Machine-learning estimates, not calculations

zinc blende aluminium arsenide (F-43m, cubic), O(As)-Li(i) complex; ML-estimated HSE; pairing energy (positive if bound) for O(As)[1-] + Li(i)[1+] → (O(As)-Li(i))[0] 1.04 eV